# Predictions of a model fitted to DFT for real and hypothetical materials

We ran ML-r²SCAN on SrLaPd4Ga4 (space group P4/mmm) and found that its universal anisotropy index is 1.51.